Estimated by a model fitted to DFT

α-Ga(100)/trigonal CaMg<sub>2</sub>As<sub>2</sub>(10-11) by ML-r²SCAN+rVV10 (remark: this method failed a lab check: work of separation) → work of separation 0.84 J/m²
cubic ZrRu(100)/hexagonal Tb(0001) by ML-r²SCAN+rVV10 → work of separation 4.27 J/m²
tetragonal LaOCl(001)/rhombohedral Sb<sub>2</sub>TeSe<sub>2</sub>(0001) by ML-r²SCAN+rVV10 → work of separation 0.22 J/m²
rhombohedral Ni<sub>3</sub>Se<sub>2</sub>(10-11)/L21 Co<sub>2</sub>MnAl(110) by ML-r²SCAN+rVV10 → work of separation 2.13 J/m²
hexagonal Zr(0001)/tetragonal MoO<sub>2</sub>(100) by ML-r²SCAN+rVV10 → work of separation 3.97 J/m²
fcc Rh(111)/tetragonal BaCu<sub>2</sub>O<sub>2</sub>(001) by ML-r²SCAN+rVV10 (remark: this method failed a lab check: work of separation) → work of separation 1.59 J/m²
hexagonal Zr(0001)/cubic TmAu(111) by ML-r²SCAN+rVV10 → work of separation 2.78 J/m²
tetragonal TiSb<sub>2</sub>(110)/trigonal SiO<sub>2</sub>(01-11) by ML-r²SCAN+rVV10 (remark: this method failed a lab check: work of separation) → work of separation 1.29 J/m²
cubic PdCu<sub>3</sub>(100)/orthorhombic PtGe<sub>2</sub>(010) by ML-r²SCAN+rVV10 → work of separation 2.83 J/m²
tetragonal Co<sub>2</sub>B(101)/fcc Pt(100) by ML-r²SCAN+rVV10 → work of separation 4.71 J/m²
Pnma SrCaSi(001) on P63mc MgTe(11-20) by ML-r²SCAN+rVV10 → work of separation 0.83 J/m²
rhombohedral Ti<sub>5</sub>Al<sub>2</sub>C<sub>3</sub>(0001)/C15 HfMo<sub>2</sub>(111) by ML-r²SCAN+rVV10 → work of separation 5.31 J/m²